Estimates, from a fitted model

For each compound: ML-estimated Debye temperature θ_D [K]; ML-estimated room-temperature thermal conductivity [W/(m K)]
Ti₀.₂Nb₀.₈: 265, 19.8
Ta0.14Zr0.86B2 (P-3m1): 838, 80
Li₃Mn₂TaO₆: 483, 2.06
BPdRu: 371, 16.7
PrFe₄Br₁₂: 147, 0.86
Ba3Si1.47Bi1.53S8: 225, 0.60
RuIn₃Si₂: 298, 11.3
RbCdAs: 192, 2.14
LaAuCu₄: 249, 22.3
La₂P₃Ru: 336, 4.23
K₀.₉₆Ti₀.₀₄MnAs: 239, 3.86
Y₃Cu: 213, 1.25
GdIr₃As₂: 262, 8.5
LaSi₂As₄Rh: 302, 3.47
YMo₆B₆: 646, 27.5
Ba₅In₄Sb₅: 168, 0.95
S(SiPd)₂: 306, 18.3
LuAl₂Ru₃: 341, 28.8
Eu3As2O8: 348, 3.47
Gd5Tm3O12: 378, 4.07
K₃In₃N₄: 324, 6.7
Gd₂Mn₂O₇: 526, 4.23
TiBMo: 647, 47.5
Ti₂Sn₂As₂OF₂: 247, 2.49